A fitted model's guesses (not simulated directly).

With ML-r2SCAN with spin–orbit coupling, we obtain for K3RbAg2P2 [Pm] a r2SCAN gap with the coupling of 1.4 eV.
Calculations on the rubidium thallium indium telluride RbTlIn2Te4 [I-4] with ML-r2SCAN with spin–orbit coupling yield a r2SCAN gap with the coupling of 1.3 eV.
Calculations on the palladium platinum gold oxide PdPtAu2O4 [P21] with ML-r2SCAN with spin–orbit coupling yield a r2SCAN gap with the coupling of 0.2 eV.
Calculations on Sr6Ca9Ge5As20 [P21] with ML-r2SCAN with spin–orbit coupling yield a r2SCAN gap with the coupling of 0.8 eV.
With ML-r2SCAN with spin–orbit coupling, we obtain for C14H16N14Zn [C2/m] a r2SCAN gap with the coupling of 4.0 eV.
Calculations on the indium yttrium nitride InYN2 [P6422] with ML-r2SCAN with spin–orbit coupling yield a r2SCAN gap with the coupling of 1.4 eV.
Calculations on Rb3BaNaZrF12 [Cm] with ML-r2SCAN with spin–orbit coupling yield a r2SCAN gap with the coupling of 2.6 eV.
With ML-r2SCAN with spin–orbit coupling, we obtain for YLu3Zn2Se8 [P21] a r2SCAN gap with the coupling of 1.8 eV.